Machine-learning estimates, not calculations

## 4H-SiC in P63mc, Be on Si's site next to interstitial Co
ML-estimated hybrid DFT (HSE06) results
binding energy (positive if they attract) (Fermi level at the valence band's top): 2.27 eV

## sapphire (alumina), Cu_i–Ni_i center
surrogate hybrid DFT (HSE06) results
binding energy (positive if they attract) (Cu_i(+2) + Ni_i(+3) → Cu_i–Ni_i(+5)): -1.68 eV

## monoclinic HfO2 in P21/c, Be on Hf's site next to interstitial Mn
ML-predicted hybrid DFT (HSE06) results
remark: shallow levels aren't counted
transition level below conduction band (+3/+2): 4.48 eV